Surrogate-model predictions

ML-predicted HSE06 gives As at a site normally held by Ge and the In_Ge substitutional defect on neighbouring sites in quartz-type GeO2 (remark: shallow levels aren't counted) a 0/-2 charge-state transition energy above the VBM of 5.1 eV.
surrogate HSE06 gives the C_i defect in the first coordination shell of substitutional C on the N site in wurtzite AlN [P63mc] (remark: shallow levels aren't counted) a E(+3/+1) − E_VBM of 1.25 eV.
estimated HSE06 gives Fe on Y's site next to Li on Y's site in bixbyite Y2O3 (remark: shallow levels aren't counted) a ε(+1/0) above the valence band maximum of 0.93 eV.
ML-predicted HSE06 predicts that F at a site normally held by Si and Ti at a site normally held by Si on neighbouring sites in 4H-SiC (remark: shallow levels aren't counted) has a thermodynamic charge transition level (0/-1) from the valence band of 2.05 eV.